Estimates for ideal, clean interfaces

Compound & Theory & Remark & Work of separation W$_{sep}$ [J/m^2] \\
\hline
Pm-3m VTc(100) on Fd-3m La2Sn2O7(100) & surrogate r2SCAN+rVV10 & this method failed a lab check: work of separation & 3.1 \\
cubic ZrIr$_3$ (100) covered by tetragonal SrGa$_4$ (112) & surrogate r2SCAN+rVV10 & - & 4.1 \\
cubic Li$_2$Te (111) covered by B2 HoRh (111) & surrogate r2SCAN+rVV10 & this method failed a lab check: work of separation & 1.5 \\
trigonal CdAs$_2$O$_6$ (10-10) covered by delafossite PtCoO$_2$ (0001) & surrogate r2SCAN+rVV10 & this method failed a lab check: work of separation & 3.4 \\
orthorhombic Ca$_2$SiO$_4$ (100) covered by orthorhombic Si$_2$CN$_4$ (100) & surrogate r2SCAN+rVV10 & - & 1.2 \\
AlB2-type ThNi$_2$ (0001) covered by B2 TiRe (100) & surrogate r2SCAN+rVV10 & - & 5.5 \\
tetragonal Ti$_4$O$_5$ (100) covered by fcc Au (110) & surrogate r2SCAN+rVV10 & - & 2.4 \\
Fm-3m Rh2P(111) on R-3m YOF(0001) & surrogate r2SCAN+rVV10 & this method failed a lab check: work of separation & 0.6 \\